crystal	space group	case	method	remark	result
LaAlP2O8	P-3	(11-20)-oriented surface, from the bulk band edges	ML-r²SCAN	-	ionization potential 8.29 eV
Au(111) (Fm-3m)/Pm(0001) (P63/mmc)	-	-	ML-r2SCAN+rVV10	this method failed a lab check	work of separation per unit area 3.33 J/m2
Ti with Cu in solid solution (600 K)	-	-	ML-r²SCAN	-	segregation free energy at grain boundaries (ΔF_seg) -0.40 eV
PtCaSr	Pnma	-	ML-r²SCAN	-	plasma energy ħω_p 2.45 eV
Rh2MgSi2	R3m	-	ML-r²SCAN	-	plasma energy ħω_p 5.12 eV
SnAlNb14	P4/mmm	-	ML-r²SCAN	-	plasma energy ħω_p 4.57 eV
AgPrTeSe2S2	C2	-	ML-r²SCAN	-	effective mass (holes) 0.58 m_0
Ti(0001)/paratellurite-structured TeO2(100)	-	-	ML-r2SCAN+rVV10 with HSE06 band edges	-	n-type Schottky barrier height 1.69 eV
platinum	P63/mmc	Ca in dilute solid solution	ML-r²SCAN	-	enthalpy of solution from the pure element -2.18 eV
Mo2SrGeAs6	P-3m1	-	ML-r²SCAN	-	formation energy -0.33 eV/atom
AlLa14Sr2SbO37	I4/mmm	at 300 K	ML-r²SCAN	-	isotopically pure κ_ph 3.11 W m-1 K-1
amorphous La35Zr34Hf31 oxynitride with 90% N	-	-	ML-r2SCAN+rVV10	a learned potential made the glass	Young's modulus E 113 GPa